Properties predicted by machine learning (not first-principles results)

Si/Al0.9375Ga0.0625As0.625Sb0.375 heterostructure (substrate: MgSe(110)); ML-HSE06 + spin-orbit coupling (remark: this method failed a lab check); VBO (Si relative to Al0.9375Ga0.0625As0.625Sb0.375) 0.14 eV
a-Mg0.61Te0.39; ML-r2SCAN (remark: a learned potential made the glass); static k value 13.7
Sr3HfO5 (I4cm); ML-r²SCAN+rVV10; bulk modulus 106 GPa
KNaZn2As2 (#164); ML-r²SCAN+rVV10; G 28.9 GPa
LaRh3B2 (#191); ML-PBEsol; ρ(300 K) 32.6 μΩ cm
film of tetragonal Y2BiO2(001) on tetragonal Cu2CdSnS4(001); ML-r²SCAN+rVV10 with HSE06 band edges (remark: this method failed a lab check); Schottky barrier height for electrons 0.29 eV
a-Zn0.4W0.39Sn0.21O1.99; ML-r2SCAN (remark: a learned potential made the glass); static k value 12.5
YAgO2 (#141); ML-HSE06; predicted band-gap energy 2.37 eV
amorphous Si93W4Mg3 oxynitride with 39% N; ML-r²SCAN with HSE06's shift (remark: a learned potential made the glass; this method failed a lab check); predicted band gap energy by the Tauc method 4.40 eV
AlSb/AlAs0.5Sb0.5 heterostructure (substrate: AlSb(001)); ML-HSE06 + spin-orbit coupling (remark: this method failed a lab check); CBO (AlAs0.5Sb0.5 relative to AlSb) -0.42 eV
Sr3CuIr6Ge4 (#44), neutral Cu-site vacancy (VCu), copper-rich environment; ML-r2SCAN; formation enthalpy 0.90 eV
Tl2AcSbS4 (#10); ML-r²SCAN+rVV10; hole effective mass m_h* 0.38 m₀
In0.0625Ga0.9375As/Cd0.25Mg0.75S on InP(001); ML-HSE06 + spin-orbit coupling (remark: this method failed a lab check); CBO (Cd0.25Mg0.75S relative to In0.0625Ga0.9375As) 0.62 eV
RaAsF5 (P-1); ML-r2SCAN (remark: without LO-TO splitting); maximum zone-center phonon frequency (no LO-TO splitting) 583 cm^-1
Zn0.125Mg0.875S0.3125Se0.6875/In0.8125Al0.1875As0.9375P0.0625 heterostructure (substrate: InP(001)); ML-HSE06 + spin-orbit coupling (remark: this method failed a lab check); CBO (In0.8125Al0.1875As0.9375P0.0625 relative to Zn0.125Mg0.875S0.3125Se0.6875) -0.84 eV
LaScO3/PbZrO3 heterostructure (substrate: LaScO3(001)); an ML model of a dielectric-dependent hybrid + spin-orbit coupling (remark: this method failed a lab check); CBO (PbZrO3 relative to LaScO3) -2.01 eV
In0.5Ga0.5As/In0.75Al0.25As0.75P0.25 heterostructure (substrate: InP(001)); ML-HSE06 + spin-orbit coupling (remark: this method failed a lab check); CBO (In0.75Al0.25As0.75P0.25 relative to In0.5Ga0.5As) 0.28 eV
LiPdPaS3 (#63), (001) surface plane; ML-r2SCAN; E_surf 0.44 J/m²
La3Pt2Si4 (#12), (100) surface plane; an ML model of the study of adsorption in HSE06+D4 (starting from r²SCAN's structures); E_ads(N) from HSE06+D4 -1.61 eV
BAs(001)–Ti2Pd3 interface; ML-r2SCAN; areal energy density of the interface 0.56 J/m²
amorphous Sc45Y24Hf19Si12 oxide; ML-r²SCAN+rVV10 (remark: a learned potential made the glass); formation energy per atom -3.71 eV/atom
Fe3VGa2 (#162); ML-r2SCAN; formation energy per atom -0.10 eV/atom
Na5Nd4Ge4O16F (#82), F-site vacancy (VF); ML-DD-RSH-CAM (remark: further charges may be stable; 4f levels left out); (0/+) defect level above the top of the valence band 6.28 eV
a-Ag0.18Sb0.09S0.73; ML-r²SCAN with HSE06's shift (remark: a learned potential made the glass; this method failed a lab check); predicted band gap energy by the Tauc method 1.22 eV